Surrogate-model predictions for real and hypothetical materials

When glassy Te-Se-Si-As (19 at.% Se, 17 at.% Si and 11 at.% As, balance Te) is calculated with ML-HSE06 hybrid DFT (remark: a learned potential made the glass), the estimated gap without tail states is 1.68 eV. When amorphous Ta0.8Ba0.2O2.2 on 4H-SiC is calculated with ML-r2SCAN with hybrid band edges (remark: a learned potential made the glass; this method failed a lab check), the electron barrier is 0.36 eV. We ran ML-r2SCAN meta-GGA on glassy lanthanum silicon tantalum aluminum oxide (Si/(La+Si+Ta+Al) = 0.34, Ta/(La+Si+Ta+Al) = 0.29, Al/(La+Si+Ta+Al) = 0.03) (remark: a learned potential made the glass) and found that its estimated gap with tail states is 4.15 eV. When glassy Se-Ge-Te (26 at.% Ge and 7 at.% Te, balance Se) is calculated with ML-r2SCAN+D3 (remark: a learned potential made the glass), the formation energy is -0.13 eV/atom. We ran ML-HSE06 hybrid DFT on GaSbTe15Y4Zn4 (space group Cm, no. 8) and found that its estimated band gap is 0.84 eV. We ran ML-r2SCAN meta-GGA on TaMoN on ZnO(000-1) and found that its interface energy is -2.55 J/m². When C2/m Nb2Se(001) on Pnma Sb2Se3(100) is calculated with ML-r2SCAN+rVV10 with HSE06 band edges (remark: this method failed a lab check), the electron barrier is 0.15 eV. We ran ML-r2SCAN+rVV10 with HSE06 band edges on substitutional nitrogen on the sulfur site (NS) in SSeSi (space group Cmmm, no. 65) (remark: further charges may be stable) and found that its transition level above valence band (0/-1) is 1.07 eV. We ran ML-r2SCAN+rVV10 with HSE06 band edges on C2/c SrGa4O7(100) on P-3m1 Nd2O2S(0001) (remark: 4f levels left out) and found that its valence offset (film less substrate) is -1.14 eV. When C11H12F3NO2 (space group P21) is calculated with ML-r2SCAN+rVV10 and HSE06, the electronic permittivity is 2.51. When Pmmn Ag3Sn(001)/I-42d CuGaS2(110), lattice match 2 is calculated with ML-r2SCAN+rVV10 (remark: this method failed a lab check), the work of separation is 0.74 J/m². We ran ML-r2SCAN and r2SCAN+rVV10 on Li3PuRh2S6 (space group C2/m, no. 12) and found that its electronic permittivity is 9.9.